These notes report only estimates from a machine-learned model of what the named methods would give, not calculations or measurements. Some random noise has been added.

In the case of the Pd_i defect as a nearest neighbour of a single Na interstitial in ZrO2, the pair binding strength (energy by which the neutral pair lies below its separate neutral constituents) from ML-HSE06 is about 1.0 eV.
Property: bulk-to-interface transfer energy (dopant energy at the best interface site minus that in the semiconductor); system: an extra B atom between lattice sites at the Si(001) face beneath a layer of HfGe (remark: an idealized interface); ML-r2SCAN value: -5.0 eV.
For the Cr(110)/rock salt-type NbN(110) boundary decorated with a sheet density of 3.1e14 O atoms per cm² (remark: this method has passed no lab check, and failed one on pairs that react), the work of separation (relaxed separated slabs minus the joined interface, per unit area, with the impurity on its preferred side) at the ML-r2SCAN+rVV10 level of theory is 3.3 J/m2.
Property: interface segregation energy (lowest-energy interface site minus semiconductor bulk site); system: one Cu atom in an interstitial position at the interface of Ta on Ge(001) (remark: an idealized interface); ML-r2SCAN value: about -1.1 eV.
[ML-r2SCAN+rVV10] The relaxed adhesion energy (work per area to split the interface, minimized over which surface keeps the impurity) for Ag(111)/B-ended TaB2(0001) (aluminium diboride structure) with a sheet density of 1.0e15 F atoms per cm² between film and substrate (remark: this method has passed no lab check, and failed one on pairs that react) is 0.76 J/m².
